formula  space group  method  lowest principal unscreened plasma frequency [eV]
La2Co2Sb4Pd7Au  R3m  ML-DFT (r2SCAN)  1.78